Machine-learning estimates, not calculations

[ML-r²SCAN+rVV10] TiIr₃ (110) (Pm-3m) on a Fe₂B (211) (I4/mcm) substrate: work of separation W_sep = 4.8 J m⁻²
[ML-r²SCAN+rVV10] AgMg (110)/OsB₂ (210) (remark: this method has passed no lab check, and failed one on pairs that react): work of separation W_sep = 2.4 J m⁻²
[ML-r²SCAN+rVV10] YB₁₂ (110) (Fm-3m) on a Te (10-10) (P3₁21) substrate (remark: this method failed a lab check: work of separation): work of separation W_sep = 1.5 J m⁻²
[ML-r²SCAN+rVV10] Pm-3m SrMg(100) on I4/mmm Ba2SnO4(001) (remark: this method failed a lab check: work of separation): work of separation W_sep = 1.4 J m⁻²
[ML-r²SCAN+rVV10] CaAg (001) (Cmcm) on a Ca₃PN (110) (Pm-3m) substrate (remark: this method failed a lab check: work of separation): work of separation W_sep = 1 J m⁻²
[ML-r²SCAN+rVV10] Fm-3m NaF(100) on Fm-3m KH(110): work of separation W_sep = 0.3 J m⁻²
[ML-r²SCAN+rVV10] Cu₃Al (001) (Pmmn) on a Sr (0001) (P6₃/mmc) substrate: work of separation W_sep = 2 J m⁻²
[ML-r²SCAN+rVV10] P63/mmc V2AlC(10-10) on Fd-3m LuRh2(110): work of separation W_sep = 3.1 J m⁻²
[ML-r²SCAN+rVV10] Ca (111)/LiGaO₂ (010) (remark: this method failed a lab check: a work of adhesion's change between two substrates): work of separation W_sep = 2.5 J m⁻²
[ML-r²SCAN+rVV10] Li (110) (Im-3m) on a Zn (0001) (P6₃/mmc) substrate: work of separation W_sep = 1.4 J m⁻²
[ML-r²SCAN+rVV10] Pd₂B (101) (Pnnm) on a MoO₂ (100) (P4₂/mnm) substrate: work of separation W_sep = 2 J m⁻²
[ML-r²SCAN+rVV10] Rb₂PtCl₆ (111) (Fm-3m) on a Zr₂N₂S (0001) (P6₃/mmc) substrate: work of separation W_sep = 0.5 J m⁻²